Machine-learning estimates, not calculations

Pn-3m SiC2N4(100) on Fm-3m RbCl(110) by ML-estimated r2SCAN+rVV10 => ideal work of separation (W_sep) 0.62 J m-2
KF(100) grown on RbNdS2(10-14) by ML-estimated r2SCAN+rVV10 => ideal work of separation (W_sep) 0.4 J m-2
Ba2Nb5O9(001) grown on YB6(111) by ML-estimated r2SCAN+rVV10 => ideal work of separation (W_sep) 1.01 J m-2
VTc(111) grown on cubic ZrO2(110) by ML-estimated r2SCAN+rVV10 (remark: this method failed a lab check: work of separation) => ideal work of separation (W_sep) 2.7 J m-2
IrO2(110) grown on SrMg2N2(0001) by ML-estimated r2SCAN+rVV10 (remark: this method failed a lab check: work of separation) => ideal work of separation (W_sep) 2.1 J m-2
Mn5Ge3(10-10) grown on Th3P4(110) by ML-estimated r2SCAN+rVV10 (remark: this method failed a lab check: work of separation) => ideal work of separation (W_sep) 1.92 J m-2
KTaO3(100) grown on NaN3(11-20) by ML-estimated r2SCAN+rVV10 => ideal work of separation (W_sep) 0.29 J m-2
InTe(100) grown on CoGa3(001) by ML-estimated r2SCAN+rVV10 => ideal work of separation (W_sep) 1.41 J m-2
ErMg(110) grown on CaWO4(001) by ML-estimated r2SCAN+rVV10 (remark: this method failed a lab check: work of separation) => ideal work of separation (W_sep) 1.51 J m-2
R-3 BiI3(01-12) on P63/mmc LaSeF(0001) by ML-estimated r2SCAN+rVV10 => ideal work of separation (W_sep) 0.49 J m-2
MoP(0001) grown on ZrGe2(010) by ML-estimated r2SCAN+rVV10 => ideal work of separation (W_sep) 4.78 J m-2
WSe2(0001) grown on Nb2O5(100) by ML-estimated r2SCAN+rVV10 => ideal work of separation (W_sep) 0.38 J m-2
V2C(010) grown on SmRh(110) by ML-estimated r2SCAN+rVV10 => ideal work of separation (W_sep) 3.5 J m-2
RuO2(110) grown on LuNiSb(110) by ML-estimated r2SCAN+rVV10 (remark: this method failed a lab check: work of separation) => ideal work of separation (W_sep) 2.72 J m-2
Cu3Al(001) grown on RbDyS2(10-11) by ML-estimated r2SCAN+rVV10 (remark: this method failed a lab check: work of separation) => ideal work of separation (W_sep) 0.87 J m-2
NaO(10-10) grown on Ba3SiO5(001) by ML-estimated r2SCAN+rVV10 => ideal work of separation (W_sep) 0.93 J m-2